{"formula": "YAu2Ge", "sg": "Fm-3m", "xc": "ML-r2SCAN", "interband imaginary permittivity ε″ at 3 eV": 9.7}
{"formula": "LiSn4O3", "sg": "Cmmm, orthorhombic", "xc": "ML-r2SCAN", "interband imaginary permittivity ε″ at 3 eV": 7.9}
{"formula": "TiMgAl2", "sg": "P4/mmm", "xc": "ML-r2SCAN", "interband imaginary permittivity ε″ at 3 eV": 14.0}
{"formula": "MoPd3Mn3", "sg": "P63/m", "xc": "ML-r2SCAN", "interband imaginary permittivity ε″ at 3 eV": 19.6}
{"formula": "Ru2HfSc", "sg": "Fm-3m, cubic", "xc": "ML-r2SCAN", "interband imaginary permittivity ε″ at 3 eV": 14.1}
{"formula": "CoZr2Ge8", "sg": "P4/mmm, tetragonal", "xc": "ML-r2SCAN", "interband imaginary permittivity ε″ at 3 eV": 20.2}
{"formula": "AuPd7Se2", "sg": "I4/mmm, tetragonal", "xc": "ML-r2SCAN", "interband imaginary permittivity ε″ at 3 eV": 11.1}
{"formula": "FeIrPd2", "sg": "P4/mmm", "xc": "ML-r2SCAN", "interband imaginary permittivity ε″ at 3 eV": 15.3}
{"formula": "Hf2BiP", "sg": "R3m", "xc": "ML-r2SCAN", "interband imaginary permittivity ε″ at 3 eV": 16.7}
{"formula": "Rh3IrGe3", "sg": "Cmcm", "xc": "ML-r2SCAN", "interband imaginary permittivity ε″ at 3 eV": 13.7}
{"formula": "CoYSi2", "sg": "R3, rhombohedral", "xc": "ML-r2SCAN", "interband imaginary permittivity ε″ at 3 eV": 14.0}
{"formula": "SiIr3B2", "sg": "P6/mmm, hexagonal", "xc": "ML-r2SCAN", "interband imaginary permittivity ε″ at 3 eV": 14.7}
{"formula": "Sc4Co2Ni2Ge4Pd", "sg": "C2/m, monoclinic", "xc": "ML-r2SCAN", "interband imaginary permittivity ε″ at 3 eV": 14.1}
{"formula": "Pd2Y2Sb", "sg": "P4/mbm, tetragonal", "xc": "ML-r2SCAN", "interband imaginary permittivity ε″ at 3 eV": 14.1}
{"formula": "In3AuAgCuY3", "sg": "P-6, hexagonal", "xc": "ML-r2SCAN", "interband imaginary permittivity ε″ at 3 eV": 13.4}
{"formula": "Fe2IrPt4Rh7", "sg": "Cm", "xc": "ML-r2SCAN", "interband imaginary permittivity ε″ at 3 eV": 16.1}